At the ML-r2SCAN level, Ta2Mn3Al6CrCo4 in P4mm shows an absorptance averaged over the solar spectrum in the opaque limit of 46 %. At the ML-r2SCAN+rVV10 level, SrLa2Sb2O in P4/mmm shows an absorptance averaged over the solar spectrum in the opaque limit of 67 %. According to ML-r2SCAN, Ba2Bi3P2Pd3 in P4/mmm has an absorptance averaged over the solar spectrum in the opaque limit of 45 %. At the ML-r2SCAN level, Lu2GaSn in P2_1/m shows an absorptance averaged over the solar spectrum in the opaque limit of 51 %. At the ML-r2SCAN level, TiIr3Al2 in C2/m shows an absorptance averaged over the solar spectrum in the opaque limit of 48 %. At the ML-r2SCAN level, La3PbN in Pm-3m shows an absorptance averaged over the solar spectrum in the opaque limit of 50 %. At the ML-r2SCAN level, Co5AlSe in P4/mmm shows an absorptance averaged over the solar spectrum in the opaque limit of 37 %. At the ML-r2SCAN level, Lu2CH2 in P-3m1 shows an absorptance averaged over the solar spectrum in the opaque limit of 68 %. According to ML-r2SCAN, La6Hf10Sc9Zn5N30 in C2/m has an absorptance averaged over the solar spectrum in the opaque limit of 72 %. At the ML-r2SCAN level, Ti5Pt6Al in Pmmn shows an absorptance averaged over the solar spectrum in the opaque limit of 41 %. At the ML-r2SCAN level, Ta4NbRu3 in P4/mmm shows an absorptance averaged over the solar spectrum in the opaque limit of 38 %. According to ML-r2SCAN, Mg2Al5In2AgAu3 in Cmcm has an absorptance averaged over the solar spectrum in the opaque limit of 28 %. At the ML-r2SCAN+rVV10 level, CdBa4P5 in Immm shows an absorptance averaged over the solar spectrum in the opaque limit of 70 %. At the ML-r2SCAN level, Zr8Ge3SeAs4 in R-3m shows an absorptance averaged over the solar spectrum in the opaque limit of 51 %. According to ML-r2SCAN, ZnHfFe2 in Immm has an absorptance averaged over the solar spectrum in the opaque limit of 42 %. According to ML-r2SCAN, HfNb2Ga in P4/mmm has an absorptance averaged over the solar spectrum in the opaque limit of 38 %.